# Output of a DFT surrogate for known or invented materials

Q: What does ML-r2SCAN+rVV10 give for Cd(0001) on ZrO2(001) (baddeleyite structure) (remark: this method failed a lab check)?
A: The Wad (capped at 2γ_metal) is 0.57 J/m2.